Estimated by a model fitted to DFT

ML-estimated r2SCAN+rVV10 gives Fm-3m Al(100) on I4/mcm RbN3(101) (remark: this method failed a lab check: work of separation) a work of separation per unit area of 0.39 J/m2. ML-estimated r2SCAN+rVV10 gives Fd-3m ZnGa2O4(110) on Fddd SrN6(011) a work of separation per unit area of 1.13 J/m2. ML-estimated r2SCAN+rVV10 gives Nb2AlC(0001) deposited on ZrW2(110) a work of separation per unit area of 4.83 J/m2. ML-estimated r2SCAN+rVV10 predicts that the Nb(110)/BeO(11−20) (wurtzite structure) interface (remark: this method failed a lab check: a work of adhesion's change between two substrates) has an interface separation energy of 1.32 J/m2. ML-estimated r2SCAN+rVV10 gives Zr5Te4(110) deposited on Li2PdO2(001) (remark: this method failed a lab check: work of separation) a work of separation per unit area of 0.98 J/m2. ML-estimated r2SCAN+rVV10 gives Im-3m V(110) on I41/a SrMoO4(112) (remark: this method failed a lab check: work of separation) a work of separation per unit area of 2.6 J/m2. ML-estimated r2SCAN+rVV10 gives NiB(111) deposited on NiSb2(110) a work of separation per unit area of 2.23 J/m2. ML-estimated r2SCAN+rVV10 predicts that I41/amd Mo2N(100) on P4mm BaTiO3(210) (remark: this method failed a lab check: work of separation) has a work of separation per unit area of 1.97 J/m2. ML-estimated r2SCAN+rVV10 gives ZrNi3(10-11) deposited on Mg(10-10) a work of separation per unit area of 3.36 J/m2. ML-estimated r2SCAN+rVV10 gives Co2MnAl(110) deposited on SrTa2O6(001) (remark: this method failed a lab check: work of separation) a work of separation per unit area of 1.31 J/m2. ML-estimated r2SCAN+rVV10 predicts that Ni2B(101) deposited on LuNbO4(22-1) (remark: this method failed a lab check: work of separation) has a work of separation per unit area of 1.39 J/m2. ML-estimated r2SCAN+rVV10 gives NbPd3(001) deposited on TiH2(101) a work of separation per unit area of 3.19 J/m2. ML-estimated r2SCAN+rVV10 predicts that Fm-3m SnF3(100) on Pm-3m Mg3NF3(100) has a work of separation per unit area of 0.75 J/m2. ML-estimated r2SCAN+rVV10 predicts that Ti(10-11) deposited on Nb6C5(021) has a work of separation per unit area of 5.27 J/m2. ML-estimated r2SCAN+rVV10 gives Fe3Al2Si3(001) deposited on WSe2(0001) a work of separation per unit area of 0.83 J/m2. ML-estimated r2SCAN+rVV10 predicts that TiB2(10-11) deposited on CrSb(10-10) has a work of separation per unit area of 2.53 J/m2.